Surrogate-model predictions

- N-terminated Ta₂N(0001)/La(111) interface: ML-estimated r2SCAN+rVV10 (remark: this method has passed no lab check, and failed one on pairs that react) ideal work of separation (W_sep) 3.12 J m⁻²
- P-3m1 ZrSe2(0001) on F-43m BN(110): ML-estimated r2SCAN+rVV10 separation work 0.29 J m⁻²
- Cmce Ga(100) on Pm-3m MgAu(110): ML-estimated r2SCAN+rVV10 separation work 1.58 J m⁻²
- PdCu₃(100)/YPd₃(100): ML-estimated r2SCAN+rVV10 separation work 3.55 J m⁻²
- NaF(001)/CuZn(110) interface: ML-estimated r2SCAN+rVV10 (remark: this method failed a lab check: a work of adhesion's change between two substrates) ideal work of separation (W_sep) 0.36 J m⁻²
- Ba₅Sb₄(201)/KCl(100): ML-estimated r2SCAN+rVV10 separation work 0.39 J m⁻²
- PrMg₂(110)/tetragonal ZrO₂(100): ML-estimated r2SCAN+rVV10 (remark: this method failed a lab check: work of separation) separation work 1.74 J m⁻²
- KCl(100)/SrAgP(10-12): ML-estimated r2SCAN+rVV10 separation work 0.46 J m⁻²
- YB₂(11-20)/BiOBr(001): ML-estimated r2SCAN+rVV10 (remark: this method failed a lab check: work of separation) separation work 0.84 J m⁻²
- I4/mmm In(001) on Pnma Ca3AsN(100): ML-estimated r2SCAN+rVV10 (remark: this method failed a lab check: work of separation) separation work 1.03 J m⁻²
- Nb₃Au(111)/CuPN₂(110): ML-estimated r2SCAN+rVV10 (remark: this method failed a lab check: work of separation) separation work 3.61 J m⁻²
- WB(001)/TaB₂(10-11): ML-estimated r2SCAN+rVV10 separation work 3.8 J m⁻²
- ZrN(100)/Ca₃PN(100): ML-estimated r2SCAN+rVV10 (remark: this method failed a lab check: work of separation) separation work 1.69 J m⁻²
- NdS(100)/PtP₂(100): ML-estimated r2SCAN+rVV10 (remark: this method failed a lab check: work of separation) separation work 2.03 J m⁻²
- I4/mmm RbAgO(101) on C2/c SnNb2O6(100): ML-estimated r2SCAN+rVV10 separation work 0.8 J m⁻²
- Zr₂Se(010)/Al(111): ML-estimated r2SCAN+rVV10 separation work 2.34 J m⁻²
- Mg₂Ge(111)/CaMg₂As₂(0001): ML-estimated r2SCAN+rVV10 separation work 1.56 J m⁻²
- R-3m KErS2(10-11) on P42/mnm MgF2(100): ML-estimated r2SCAN+rVV10 separation work 0.45 J m⁻²
- ZrSiSe(001)/Ta₂B(211): ML-estimated r2SCAN+rVV10 separation work 1.81 J m⁻²
- ScPt₃(100)/cubic ZnS(110): ML-estimated r2SCAN+rVV10 (remark: this method failed a lab check: work of separation) separation work 1.69 J m⁻²
- Hf₂Si(101)/Ti₉Se₂(100): ML-estimated r2SCAN+rVV10 separation work 3.74 J m⁻²
- GaP(111)A/GaAs(111)B: ML-estimated r2SCAN+rVV10 separation work 2.61 J m⁻²
- BeS(111)A/Sm₂O₂S(0001): ML-estimated r2SCAN+rVV10 separation work 1.59 J m⁻²
- Li₃PO₄(010)/Mg(0001) interface: ML-estimated r2SCAN+rVV10 (remark: this method failed a lab check: a work of adhesion's change between two substrates) ideal work of separation (W_sep) 0.42 J m⁻²